Predictions of a model fitted to DFT for real and hypothetical materials (not simulated directly):

ML-r²SCAN+rVV10 with HSE06 band edges predicts that cubic BP(110) grown on perovskite YScO3(001) has a VBO (BP relative to YScO3) of 3.54 eV.

ML-r²SCAN+rVV10 with HSE06 band edges gives Fm-3m GeTe(100) on P21/c Ca3WO6(001) a VBO (GeTe relative to Ca3WO6) of 4.04 eV.

ML-r²SCAN+rVV10 with HSE06 band edges predicts that tetragonal HfO2(101) grown on tetragonal SnO2(100) has a VBO (HfO2 relative to SnO2) of 0.15 eV.

ML-r²SCAN+rVV10 with HSE06 band edges gives orthorhombic LaInO3(100) grown on hexagonal GaS(0001) a VBO (LaInO3 relative to GaS) of -0.64 eV.

ML-r²SCAN+rVV10 with HSE06 band edges gives Ama2 Sr2SnS4(100) on Pm-3m BaZrO3(110) a VBO (Sr2SnS4 relative to BaZrO3) of 0.88 eV.

ML-r²SCAN+rVV10 with HSE06 band edges gives Pm-3m CsBr(110) on F-43m AgI(110) a VBO (CsBr relative to AgI) of -1.13 eV.

ML-r²SCAN+rVV10 with HSE06 band edges gives orthorhombic ZnSiN2(010) grown on scheelite-type CaZnF4(001) a VBO (ZnSiN2 relative to CaZnF4) of 3.14 eV.

ML-r²SCAN+rVV10 with HSE06 band edges predicts that antifluorite Na2O(111) grown on hexagonal perovskite Ba5Ta4O15(0001) has a VBO (Na2O relative to Ba5Ta4O15) of 1.74 eV.

ML-r²SCAN+rVV10 with HSE06 band edges predicts that trigonal AgScSe2(0001) grown on rhombohedral RbTbS2(10-14) (remark: 4f levels left out) has a VBO (AgScSe2 relative to RbTbS2) of 1.38 eV.

ML-r²SCAN+rVV10 with HSE06 band edges predicts that tetragonal Cu2ZnGeS4(001) grown on cubic GaAs(110) has a VBO (Cu2ZnGeS4 relative to GaAs) of 0.13 eV.

ML-r²SCAN+rVV10 with HSE06 band edges gives tetragonal Pb2ZrTiO6(100) [perovskite (110)] grown on orthorhombic Ta3N5(110) a VBO (Pb2ZrTiO6 relative to Ta3N5) of -0.99 eV.

ML-r²SCAN+rVV10 with HSE06 band edges gives cubic Na2Se(110) grown on 4H SiC(11-20) a VBO (Na2Se relative to SiC) of -0.59 eV.

ML-r²SCAN+rVV10 with HSE06 band edges predicts that 4H SiC(11-20) grown on β-NaN3(01-12) has a VBO (SiC relative to NaN3) of 2.01 eV.

ML-r²SCAN+rVV10 with HSE06 band edges gives cubic C(100) grown on emplectite BiCuS2(001) a VBO (C relative to BiCuS2) of -0.36 eV.

ML-r²SCAN+rVV10 with HSE06 band edges predicts that tetragonal GeO2(110) grown on 4H SiC(11-20) has a VBO (GeO2 relative to SiC) of -1.98 eV.

ML-r²SCAN+rVV10 with HSE06 band edges gives trigonal SrMg2N2(0001) grown on rhombohedral Bi2GeTe4(0001) a VBO (SrMg2N2 relative to Bi2GeTe4) of 0.43 eV.

ML-r²SCAN+rVV10 with HSE06 band edges predicts that tetragonal KAlF4(001) grown on monoclinic TaON(100) has a VBO (KAlF4 relative to TaON) of -0.32 eV.

ML-r²SCAN+rVV10 with HSE06 band edges gives cubic KTaO3(110) grown on orthorhombic ZnGeN2(100) a VBO (KTaO3 relative to ZnGeN2) of -1.93 eV.

ML-r²SCAN+rVV10 with HSE06 band edges predicts that tetragonal CuGaSe2(110) grown on monoclinic Cu2SiSe3(010) has a VBO (CuGaSe2 relative to Cu2SiSe3) of -0.29 eV.

ML-r²SCAN+rVV10 with HSE06 band edges predicts that zinc-blende BeTe(110) grown on trigonal SrMg2As2(0001) has a VBO (BeTe relative to SrMg2As2) of -0.78 eV.

ML-r²SCAN+rVV10 with HSE06 band edges gives tetragonal ZnGa2Se4(001) grown on rutile CoF2(100), coincidence cell 2 a VBO (ZnGa2Se4 relative to CoF2) of 1.88 eV.

ML-r²SCAN+rVV10 with HSE06 band edges predicts that rock-salt TbN(100) grown on tetragonal HfO2(100), coincidence cell 2 (remark: 4f levels left out) has a VBO (TbN relative to HfO2) of 2.46 eV.

ML-r²SCAN+rVV10 with HSE06 band edges predicts that orthorhombic RuAs2(010) grown on cubic PbS(111) has a VBO (RuAs2 relative to PbS) of -0.88 eV.

ML-r²SCAN+rVV10 with HSE06 band edges gives post-perovskite CaPtO3(010) grown on cubic Si(111) a VBO (CaPtO3 relative to Si) of -1.26 eV.